* HfAcN2 (space group Fd-3m): ML-r²SCAN estimated energy gap 0.00 eV
* Ru2CoMg3Y3Ca9 (space group P-3m1): ML-r²SCAN estimated energy gap 0.00 eV
* Hf2BiFeO7 (space group P21): ML-r²SCAN estimated energy gap 1.97 eV
* Y6CTe2 (space group P21/c): ML-r²SCAN+rVV10 estimated energy gap 0.00 eV